Output of a DFT surrogate for materials that may not exist

Formula; Functional; Remark; Volumetric mass density [g/cc]
amorphous Cu₀.₄₁B₀.₂₅Ni₀.₂₅Nb₀.₀₉; ML-r2SCAN; a learned potential made the glass; 8.16
amorphous S₀.₅₈P₀.₄₂; ML-r2SCAN+rVV10; a learned potential made the glass; 2.37
amorphous Te₀.₇₄Sn₀.₁₇Hf₀.₀₉; ML-r2SCAN+rVV10; a learned potential made the glass; 6.16
amorphous Ti43La42Si9Ta6 oxide; ML-r2SCAN+rVV10; a learned potential made the glass; 5.26
amorphous Mo-Ni (40 at.% Ni, balance Mo); ML-r2SCAN; a learned potential made the glass; 9.86
amorphous Ti₀.₇₂B₀.₂₂Cr₀.₀₆; ML-r2SCAN; a learned potential made the glass; 4.65
amorphous W₀.₆₇B₀.₂₆Fe₀.₀₇; ML-r2SCAN; a learned potential made the glass; 16.30
amorphous Nb67Zr33 oxide; ML-r2SCAN+rVV10; a learned potential made the glass; 4.70
amorphous Se₀.₅₃Zr₀.₃Sb₀.₁₇; ML-r2SCAN+rVV10; a learned potential made the glass; 5.48
amorphous Hf₀.₇Al₀.₁₈Si₀.₁₂O₁.₉₁; ML-r2SCAN+rVV10; a learned potential made the glass; 7.73
amorphous silicon yttrium strontium oxynitride (Y/(Si+Y+Sr) = 0.18, Sr/(Si+Y+Sr) = 0.13, N/(N+O) = 0.06); ML-r2SCAN+rVV10; a learned potential made the glass; 3.24
amorphous tin boron oxynitride (Sn₀.₉₂B₀.₀₈O₀.₂₈N₁.₁₂); ML-r2SCAN+rVV10; a learned potential made the glass; 6.25